# Learned estimates of DFT results for materials that may not exist (not calculations)

The (311) surface of Ni4TiGeO8 (space group F-43m) (from the bulk band edges) was studied in ML-r2SCAN+U, where its E_vac − E_CBM equals 3.2 eV.
A (1-20)-oriented surface of ReHg3Mg8S12 (space group P1) (from the bulk band edges) was studied in ML-r2SCAN, where its E_vac − E_CBM equals 4.2 eV.
Within ML-r2SCAN, a (010)-oriented surface of C6H10INO2 (space group P-1) (from the bulk band edges) is found to have an E_vac − E_CBM of 1.8 eV.
Within ML-HSE06, a (101)-oriented surface of W3CrRb4Cl4F15 (space group C2/m) (from the bulk band edges) is found to have an E_vac − E_CBM of 2.9 eV.
A (001)-oriented surface of CdBeSi2P4 (space group I-4) (from the bulk band edges) was studied in ML-HSE06, where its E_vac − E_CBM equals 4.0 eV.
A (010)-oriented surface of MgTeO4 (space group Pbcn) (from the bulk band edges) was studied in ML-HSE06, where its E_vac − E_CBM equals 4.3 eV.
A (103)-oriented surface of Ag3Mg2B3Te6S2 (space group I4/mmm) (from the bulk band edges) was studied in ML-r2SCAN, where its E_vac − E_CBM equals 4.0 eV.
Within ML-HSE06, a (10-1)-oriented surface of ScAgBaTe3 (space group P2_1/m) (from the bulk band edges) is found to have an E_vac − E_CBM of 3.5 eV.
A (010)-oriented surface of calcium difluoride (space group Cmmm) (from the bulk band edges) was studied in ML-r2SCAN, where its E_vac − E_CBM equals 0.8 eV.
Within ML-r2SCAN+rVV10, a (10-110)-oriented surface of ordered Ba0.8Sr0.2S (space group R-3m) (from the bulk band edges) is found to have an E_vac − E_CBM of 2.2 eV.
Within ML-r2SCAN, a (221)-oriented surface of Zn2Ho2Sb2SO (space group Cmm2) (from the bulk band edges) (remark: 4f levels left out) is found to have an E_vac − E_CBM of 3.5 eV.
Within ML-HSE06, a (001)-oriented surface of GaBa2KO4 (space group Pnma) (from the bulk band edges) is found to have an E_vac − E_CBM of -0.7 eV.
Within ML-HSE06, a (103)-oriented surface of InPS4 (space group I-4) (from the bulk band edges) is found to have an E_vac − E_CBM of 3.7 eV.
Within ML-HSE06, a (001)-oriented surface of ZnSrCl4 (space group I4_1/a) (from the bulk band edges) is found to have an E_vac − E_CBM of 2.5 eV.
Within ML-HSE06, a (100)-oriented surface of TaCsB2O6 (space group Pmn2_1) (from the bulk band edges) is found to have an E_vac − E_CBM of 2.8 eV.
The (100) surface of CdZnS2 (space group Pnma) (from the bulk band edges) was studied in ML-HSE06, where its E_vac − E_CBM equals 4.2 eV.